# Neural-network predictions for real and hypothetical materials

crystal	symmetry	method	electron m* (∥ c) [m₀]
CaAgP	Pnma	ML-DFT-r2SCAN	0.29
TlZn3GaO6	R3m	ML-DFT-r2SCAN	0.236
CaSn3F12	C2/m	ML-DFT-r2SCAN	0.98
Sr3Cd2O8	P2_1/c	ML-r2SCAN+U	0.97
ZnSnF4	Cmmm	ML-DFT-r2SCAN	0.57
RbSi (rubidium silicide)	I4_1/acd	ML-DFT-r2SCAN	0.66
CsMgRhO3	Cmcm	ML-r2SCAN+U	1.55
Ca5La2P6	Pbam	ML-DFT-r2SCAN	0.39
CsKCe2Th2N6	P-1	ML-DFT-r2SCAN	8.8
Na3F2Cl	P3m1	ML-r2SCAN+rVV10	0.56
NaYS2	R-3m	ML-r2SCAN+rVV10	0.67
Cs3Cd2SnBrCl8	Cm	ML-r2SCAN+rVV10	0.47
CaB2Te4	Cccm	ML-r2SCAN+rVV10	0.40
Ge2SeO6	Cmmm	ML-DFT-r2SCAN	0.58
RbP4F13	I-4	ML-DFT-r2SCAN	4.5
TlScI6	R-3m	ML-r2SCAN+rVV10	0.76
KLi3NpPdSe5	P-1	ML-DFT-r2SCAN	3.8
YI3 (yttrium iodide)	Pnma	ML-DFT-r2SCAN	2.58
SnF4	I41/a	ML-DFT-r2SCAN	0.49
Rb2SnBr2F4	I4/mmm	ML-r2SCAN+rVV10	0.44
K3VO4 (potassium orthovanadate)	I-42m	ML-DFT-r2SCAN	2.06
LiMnBO3 (lithium manganese borate)	P-6	ML-r2SCAN+U	0.56
Cu2Cr2O5	Ima2	ML-r2SCAN+U	6.2
Ga2GeO5	Pnma	ML-DFT-r2SCAN	0.30